Estimates for ideal, clean interfaces

crystal  theory  remark  work of interfacial separation [J m⁻²]
ThIr5 (10-10) (P6/mmm) grown on CaSb2O6 (11-20) (P-31m)  ML-r2SCAN+rVV10  this method failed a lab check: work of separation  3.6
FeSi (110) (P2_13) grown on GdGaO3 (100) (Pnma)  ML-r2SCAN+rVV10  -  1.43
Pd3S (001) (Cmcm) grown on LaAlO3 (11-20) (R-3c)  ML-r2SCAN+rVV10  this method failed a lab check: work of separation  1.54
GeAsSe (001) (Pnna) grown on NaI (100) (Fm-3m)  ML-r2SCAN+rVV10  -  0.2